ML estimates (not simulated directly):

We ran ML-r2SCAN meta-GGA on Sr<sub>2</sub>Zr<sub>3</sub>Ir<sub>7</sub>Pt<sub>2</sub>Al<sub>5</sub> (space group Amm2) and found that its cohesive energy is 6.22 eV/atom.

When AgGeO<sub>3</sub> (space group R-3) is calculated with ML-r2SCAN meta-GGA, the cohesive energy is 4.12 eV/atom.

We ran ML-r2SCAN+rVV10 on C<sub>16</sub>H<sub>11</sub>N<sub>3</sub>O<sub>2</sub> (space group P-1) and found that its cohesive energy is 5.33 eV/atom.

When Sr8La8Ti8Al7InO48 (space group P-1) is calculated with ML-r2SCAN meta-GGA, the cohesive energy is 6.56 eV/atom.

When CuGe<sub>16</sub>Sb<sub>7</sub>P<sub>4</sub> (space group R-3m) is calculated with ML-r2SCAN meta-GGA, the cohesive energy is 3.43 eV/atom.

We ran ML-r2SCAN meta-GGA on Fr<sub>3</sub>Ca<sub>3</sub>PdF<sub>11</sub> (space group Pnma) and found that its cohesive energy is 4.56 eV/atom.

When Ba<sub>2</sub>RuIn<sub>4</sub>Ti<sub>3</sub> (space group P-4m2) is calculated with ML-r2SCAN meta-GGA, the cohesive energy is 3.67 eV/atom.

When CsGdS2 (space group P63/mmc) is calculated with ML-r2SCAN+rVV10, the cohesive energy is 4.96 eV/atom.

We ran ML-r2SCAN meta-GGA on NaTi<sub>3</sub>O<sub>2</sub>N<sub>2</sub> (space group P6<sub>3</sub>/mmc) and found that its cohesive energy is 6.10 eV/atom.

When CaPtIn<sub>2</sub>Al (space group Imm2) is calculated with ML-r2SCAN meta-GGA, the cohesive energy is 3.91 eV/atom.

We ran ML-r2SCAN meta-GGA on Mn<sub>6</sub>Ge<sub>2</sub>C (space group P4/mmm) and found that its cohesive energy is 3.99 eV/atom.

We ran ML-r2SCAN meta-GGA on Cs<sub>3</sub>Ag<sub>2</sub>FeO<sub>6</sub> (space group C2/m) and found that its cohesive energy is 3.44 eV/atom.